a-Si0.8Sr0.12Na0.08O1.76 was studied in ML-r2SCAN+rVV10 (remark: a learned potential made the glass), where its mean bond length equals 1.864 Å.
Within ML-r2SCAN meta-GGA, Dy2AlGe6 [Amm2] is found to have a unscreened plasma energy of free electrons of 3.99 eV.
Within ML-r2SCAN+rVV10, RhBiGa4Am2O12 [R3, #146] is found to have a cohesive energy of 5.19 eV/atom.
Pd15In4CrZn10Sr2 [I4mm, #107] was studied in ML-r2SCAN meta-GGA, where its formation energy with spin-orbit coupling equals -0.52 eV/atom.
Within ML-r2SCAN, against HSE06's band edges, sodium at an interstitial site in Ta2Mg4O9 [P-3c1, #165] is found to have a defect's deepest level, from the nearer band edge of 1.02 eV.
Within ML-r2SCAN+rVV10 shifted to the HSE06 gap, C3H8NO5P [P21/c] is found to have an efficiency of an ideal solar cell 0.5 μm thick by direct absorption of 0.0 %.
Gold at an interstitial site in Gd3GaS6 [Pna21, #33] was studied in ML-r2SCAN, against HSE06's band edges, where its defect's deepest level, from the nearer band edge equals 0.81 eV.
CoRbK2H6 [Fm-3m, #225] was studied in ML-r2SCAN meta-GGA, where its volume equals 14.4 Å³/atom.
V6Ga2Zn [P-1] was studied in ML-r2SCAN meta-GGA, where its interband ε2 (2 eV) equals 25.4.
Within ML-r2SCAN meta-GGA, Nb5Ba2KO15 [P4bm, #100] is found to have an electron density of states mass of 1.47 m_e.
Within ML-r2SCAN meta-GGA, BAs4 [P21/c, #14] is found to have a rms Fermi velocity of 4.66 ×10⁵ m/s.
Eu3Ca4H7Cl7 [Immm, #71] was studied in ML-r2SCAN meta-GGA, where its magnetic moment equals 1.035 μB/atom.